Learned estimates of DFT results for real and hypothetical materials (not calculations):

With ML-hybrid DFT (HSE06), we obtain for melt-quenched amorphous silicon-arsenic-tellurium-sulfur (14 at.% Si, 27 at.% As, 31 at.% Te and 28 at.% S) (remark: a learned potential made the glass) a predicted gap without tail states of 1.93 eV.

Calculations on melt-quenched amorphous Si20.8Sr20O54.5N4.7 with ML-hybrid DFT (HSE06) (remark: a learned potential made the glass) yield a predicted gap with tail states of 4.57 eV.

With ML-hybrid DFT (HSE06), we obtain for melt-quenched amorphous Ca24.6Si15.3Ta2.5O49.5N8.1 (remark: a learned potential made the glass) a predicted gap with tail states of 4.38 eV.

Calculations on amorphous Mg42Sb31Al22Ti5 oxynitride with 40% N with ML-hybrid DFT (HSE06) (remark: a learned potential made the glass) yield a predicted gap with tail states of 3.00 eV.

Calculations on melt-quenched amorphous Si27.4Y7.7O61.6N3.2 with ML-DFT (r2SCAN) (remark: a learned potential made the glass) yield a predicted gap with tail states of 4.23 eV.

Calculations on melt-quenched amorphous Y14.9Si13.8Al8.6O62.8 with ML-DFT (r2SCAN) (remark: a learned potential made the glass) yield a predicted gap with tail states of 4.57 eV.

With ML-r2SCAN+D3, we obtain for melt-quenched amorphous silicon-selenium-sulfur (16 at.% Si, 40 at.% Se and 44 at.% S) (remark: a learned potential made the glass) a predicted gap without tail states of 2.14 eV.

With ML-hybrid DFT (HSE06), we obtain for melt-quenched amorphous Si19.7Ti13.7O66.7 (remark: a learned potential made the glass) a predicted gap with tail states of 4.60 eV.

Calculations on melt-quenched amorphous La17.6Si17.2Mg3.4O56.8N4.9 with ML-DFT (r2SCAN) (remark: a learned potential made the glass) yield a predicted gap with tail states of 3.87 eV.

Calculations on amorphous gallium-germanium-arsenic (76 at.% Ga, 6 at.% Ge and 18 at.% As) with ML-r2SCAN+D3 (remark: a learned potential made the glass) yield a predicted gap without tail states of 1.66 eV.

Calculations on amorphous Si84Sc16 oxynitride with 12% N with ML-hybrid DFT (HSE06) (remark: a learned potential made the glass) yield a predicted gap with tail states of 4.81 eV.

With ML-r2SCAN+D3, we obtain for melt-quenched amorphous germanium-arsenic-tellurium-selenium (18 at.% Ge, 57 at.% As, 19 at.% Te and 6 at.% Se) (remark: a learned potential made the glass) a predicted gap without tail states of 1.19 eV.

With ML-hybrid DFT (HSE06), we obtain for amorphous Si63Al25Mg7Sc5 oxide (remark: a learned potential made the glass) a predicted gap with tail states of 5.72 eV.

With ML-hybrid DFT (HSE06), we obtain for melt-quenched amorphous Ge27.5Mg8.7O63.8 (remark: a learned potential made the glass) a predicted gap with tail states of 4.48 eV.

Calculations on amorphous Mg60Al30Si5Y5 oxide with ML-DFT (r2SCAN) (remark: a learned potential made the glass) yield a predicted gap with tail states of 3.70 eV.

Calculations on amorphous Ga56Al44 oxynitride with 33% N with ML-DFT (r2SCAN) (remark: a learned potential made the glass) yield a predicted gap with tail states of 2.59 eV.